Estimates, from a fitted model

For each compound: ML-estimated enthalpy of formation ΔH_f [eV atom⁻¹]; ML-estimated Debye temperature [K]
Cu$_{0.92}$Co$_{1.9044}$Mn$_{0.1656}$S$_4$ is -0.52 360
Cu$_3$Sr$_7$ is -0.05 160
MnH2ClO5 is -0.9 320
Ca$_3$Li$_5$GeBrO$_5$ is -2.4 490
Ga$_6$Tb$_4$Sr$_9$Se$_3$N$_{14}$ is -1.2 350
CaN$_3$ is -0.26 400
Lu$_3$Al$_2$ is -0.44 240
Ti$_3$GeO$_8$ is -2.9 670
Ge3BP5 is -0.12 360
CrO$_3$Zn is -2.0 520
ordered BiSeBr$_{0.75}$Cl$_{0.25}$ is -0.56 140
AlIO is -2.2 240
Ti$_2$N$_2$O is -2.1 630
AlNaSiH$_2$O$_5$ is -2.5 560
Fe$_2$Se$_3$O$_{12}$ is -1.0 370
Fe$_3$Se$_{1.038}$Te$_{0.06}$ (P6$_3$22) is -0.11 270
CoAlHo$_3$S$_7$ is -1.8 300
Al$_3$Li is -0.12 500
MoO is -1.4 490
Pd$_5$P$_2$ is -0.53 230
ordered Cs$_{0.4}$Na$_{0.2}$Li$_{0.4}$Cl is -2.2 220
Sr$_4$V$_4$Cs$_2$O$_{15}$ is -2.9 320
HfRuSe4 is -0.9 210
Tl$_{13}$Na$_7$ is -0.13 120
PdB is -0.20 370
CaSn$_4$ is -0.38 190
ZnBr is -1.0 160
MnK$_3$N$_3$O$_{11}$ is -1.1 270
Li$_2$N is -0.51 690
Zn$_3$Rb$_3$B$_2$N$_3$O$_{15}$ is -1.4 290
BaRbO$_3$ is -1.8 220
ErCs$_2$KF$_6$ (Fm$\bar{3}$m) is -3.6 230